Rough figures, taken from calculations and perturbed at random

compound	space group	system	method	remark	result
GaN	-	$\mathrm{V_{Ga}}$–$\mathrm{Ge_{Ga}}$ complex	approximate HSE06	-	pair binding energy (neutral defects, energy released on pairing) 2.71 eV
4H-SiC	No. 186	$\mathrm{Mg_{Si}}$–$\mathrm{Ge_{Si}}$ complex	approximate HSE06	-	pair binding energy (E$_F$ at the CBM, energy released on pairing) -0.03 eV
β-Ga2O3	C2/m	Zn on Ga's site next to Zr on Ga's site	approximate HSE06	-	pair binding energy ($\mathrm{Zn_{Ga}}^{×}$ + $\mathrm{Zr_{Ga}}^{•}$ ⇌ ($\mathrm{Zn_{Ga}}$–$\mathrm{Zr_{Ga}}$)$^{•}$, energy released on pairing) 0.38 eV
monoclinic HfO$_2$	No. 14	$\mathrm{Sr_{Hf}}$–$\mathrm{Mg_{Hf}}$ complex	approximate HSE06	the host may rearrange around Mg_Hf–Sr_Hf(+1); a lower state of Mg_Hf–Sr_Hf(+1) may be missing; the host may rearrange around Mg_Hf(+1); the host may rearrange around Sr_Hf(0)	pair binding energy ($\mathrm{Mg_{Hf}}^{•}$ + $\mathrm{Sr_{Hf}}^{×}$ ⇌ ($\mathrm{Mg_{Hf}}$–$\mathrm{Sr_{Hf}}$)$^{•}$, energy released on pairing) 1.53 eV
ordered Hf$_{0.5}$Zr$_{0.5}$O$_2$	No. 7	$\mathrm{Ta_{Hf}}$–$\mathrm{Ga_{Hf}}$ complex, an ordered alloy	approximate HSE06	some electrons of Ga_Hf–Ta_Hf(-4) may be the host's own; some electrons of Ga_Hf–Ta_Hf(-5) may be the host's own; Ga_Hf–Ta_Hf(-5) may not be converged; the host may rearrange around Ga_Hf–Ta_Hf(-5); the host may rearrange around Ga_Hf–Ta_Hf(-4)	E(4-/5-) - E$_{VBM}$ 5.7 eV
Ge	-	$\mathrm{Mg_{i}}$ diffusion, +2 charge state	approximate HSE06	-	barrier to long-range migration in three dimensions 0.54 eV
InGaZnO4	P2/m	Al on Zn's site next to interstitial O, an ordered alloy	approximate HSE06	-	E(+/-) - E$_{VBM}$ 1.16 eV
low quartz (SiO$_2$)	-	$\mathrm{Mg_{Si}}$–$\mathrm{Hf_{Si}}$ complex	approximate HSE06	-	pair binding energy (E$_F$ at midgap, energy released on pairing) 0.03 eV
monoclinic ZrO2	P21/c	Ga on Zr's site next to Mg on Zr's site	approximate HSE06	the host may rearrange around Ga_Zr–Mg_Zr(-1)	pair binding energy ($\mathrm{Ga_{Zr}}$′ + $\mathrm{Mg_{Zr}}^{×}$ ⇌ ($\mathrm{Ga_{Zr}}$–$\mathrm{Mg_{Zr}}$)′, energy released on pairing) 0.6 eV
AlAs	-	$\mathrm{V_{As}}$–$\mathrm{C_{As}}$ complex	approximate HSE06	-	pair binding energy (neutral defects, energy released on pairing) 2.15 eV
bulk 2H-WS$_2$	-	$\mathrm{Ar_{i}}$ diffusion, neutral	approximate HSE06	r2SCAN's barrier changed by -0.38 eV from the smaller supercell to the larger, so it may not be converged in the cell's size	migration barrier within the (0 0 1) plane 1.42 eV
bixbyite Sc$_2$O$_3$	-	$\mathrm{V_{O}}$–$\mathrm{Si_{Sc}}$ complex	approximate HSE06	-	pair binding energy (neutral defects, energy released on pairing) 1.02 eV
Si	-	$\mathrm{Sb_{Si}}$–$\mathrm{S_{Si}}$ complex	approximate HSE06	-	E(+/0) - E$_{VBM}$ 0.59 eV
2H-WSe2	P63/mmc	Nb on W's site next to P on Se's site	approximate HSE06	-	pair binding energy ($\mathrm{Nb_{W}}$′ + $\mathrm{P_{Se}}$′ ⇌ ($\mathrm{Nb_{W}}$–$\mathrm{P_{Se}}$)′′, energy released on pairing) -0.17 eV
In2O3	Ia-3	Sc migration by the vacancy mechanism, bixbyite, on In's site, paired with a vacancy of In, charge -3	approximate r2SCAN	-	barrier to long-range migration in three dimensions 2.14 eV
diamond-cubic C	-	$\mathrm{F_{i}}$ diffusion, +1 charge state	approximate r2SCAN	The program warned of excitonic_instability at the lowest form or on the highest hop, so an electronic state may not be the lowest; At the highest saddle the closed shell isn't the lowest electronic state; If the spin changes on the way, to 2 unpaired electrons, the barrier in HSE06 could be as low as 4.49 eV	barrier to long-range migration in three dimensions 4.22 eV
AlN	-	$\mathrm{Ge_{i}}$ diffusion, neutral	approximate r2SCAN	-	migration barrier within the (0 0 1) plane 0.9 eV
InP	-	$\mathrm{P_{In}}$–$\mathrm{C_{P}}$ complex	approximate HSE06	-	pair binding energy ($\mathrm{C_{P}}$′ + $\mathrm{P_{In}}^{•}$ ⇌ ($\mathrm{C_{P}}$–$\mathrm{P_{In}}$)$^{×}$, energy released on pairing) 0.66 eV
sapphire (Al$_2$O$_3$)	-	$\mathrm{Zn_{Al}}$–$\mathrm{Ga_{Al}}$ complex	approximate HSE06	-	E(0/-) - E$_{VBM}$ 1.59 eV
hexagonal BN	-	$\mathrm{O_{N}}$–$\mathrm{N_{B}}$ complex	approximate HSE06	some electrons of N_B–O_N(-2) may be the host's own	E$_{CBM}$ - E(-/2-) 1 eV
hcp Ti	-	$\mathrm{He_{i}}$ diffusion	approximate r2SCAN	-	barrier to long-range migration in three dimensions 0.17 eV
zircon-type HfSiO$_4$	-	$\mathrm{H_{i}}$–$\mathrm{P_{Si}}$ complex	approximate HSE06	-	pair binding energy ($\mathrm{P_{Si}}^{•}$ + $\mathrm{H_{i}}$′ ⇌ ($\mathrm{P_{Si}}$–$\mathrm{H_{i}}$)$^{×}$, energy released on pairing) 0.69 eV
ZnO	-	$\mathrm{P_{i}}$ diffusion, +5 charge state	approximate r2SCAN	r2SCAN's barrier changed by +0.45 eV from the smaller supercell to the larger, so it may not be converged in the cell's size; In r2SCAN another form that isn't compact lies up to 0.2 eV below the one that the barrier counts from	barrier to long-range migration in three dimensions 3.16 eV
zircon-type ZrSiO$_4$	-	vacancy-mediated N diffusion on the O sublattice, -1 charge state	approximate HSE06	At the highest saddle the closed shell isn't the lowest electronic state	barrier to long-range migration in three dimensions 3.84 eV